## HgS2Te3Zn4 (#2)
ML-r²SCAN+rVV10 shifted to the HSE06 gap results
Δn(589 nm): 0.180

## P14PtZn (#31)
ML-r²SCAN shifted to the HSE06 gap results
Δn(589 nm): 0.48

## Ba4Sr2CaO4F6 (P-62c)
ML-r²SCAN shifted to the HSE06 gap results
Δn(589 nm): 0.0174

## FePt15Se16 (#42)
ML-r²SCAN shifted to the HSE06 gap results
Δn(589 nm): 0.48

## Po3Rb4TeZn2 (#72)
ML-r²SCAN shifted to the HSE06 gap + SOC results
Δn(589 nm): 0.33

## MgN2Zn2 (#164)
ML-r²SCAN shifted to the HSE06 gap results
Δn(589 nm): 0.182

## CrHfO7Ti (#166)
ML-r²SCAN+rVV10 shifted to the HSE06 gap results
Δn(589 nm): 0.058

## Be2NOF5 (P212121)
ML-r²SCAN+rVV10 shifted to the HSE06 gap results
Δn(589 nm): 0.108